formula	symmetry	functional	m<sub>h</sub>* [mₑ]
LiTlMn<sub>2</sub>Cl<sub>6</sub>	C2/c, no. 15	ML-r2SCAN+U+rVV10	6
NaCaCrCuCl8	P-31c	ML-r2SCAN+U+rVV10	10
Sr<sub>3</sub>GeS<sub>3</sub>O	P2/m, no. 10	ML-r²SCAN	1.2
Ra<sub>2</sub>EuSbO<sub>6</sub>	Fm-3m, no. 225	ML-r²SCAN	2.5
Rb<sub>3</sub>TaTe<sub>4</sub>	Pnma, no. 62	ML-r2SCAN+rVV10	1.6
La<sub>3</sub>InO<sub>6</sub>	Cmc2<sub>1</sub>, no. 36	ML-r²SCAN	4
Sn<sub>4</sub>SeS<sub>3</sub>	Pmn2<sub>1</sub>, no. 31	ML-r2SCAN+rVV10	0.4
Na8Mg3NpInCl20	P-1	ML-r2SCAN+rVV10	39
Rb<sub>2</sub>AgPS<sub>4</sub>	Pmn2<sub>1</sub>, no. 31	ML-r²SCAN	1.7
K<sub>10</sub>CaU<sub>3</sub>Se<sub>14</sub>O<sub>9</sub>	C2/m, no. 12	ML-r²SCAN	7
CsSbSO<sub>2</sub>	Cmcm, no. 63	ML-r²SCAN	2.3
UO<sub>2</sub>(SO<sub>4</sub>) (uranyl sulfate)	Cm, no. 8	ML-r2SCAN+rVV10	6
Cs2AuBi	I41/a	ML-r2SCAN+rVV10	2.4
CuBaTe<sub>4</sub>Br<sub>4</sub>	P2<sub>1</sub>/c, no. 14	ML-r2SCAN+rVV10	2.8
Lu<sub>2</sub>NiTiO<sub>6</sub>	R-3, no. 148	ML-r2SCAN+U	2.9
Rb<sub>4</sub>Al<sub>3</sub>InO<sub>8</sub>	R-3m, no. 166	ML-r²SCAN	2.9